Estimated by a model fitted to DFT

Formula	Method	Work of separation W_sep [J/m2]
P42/mnm Ti2N(110) on P63/mmc Mo2GaC(10-12)	estimated r2SCAN+rVV10	4.86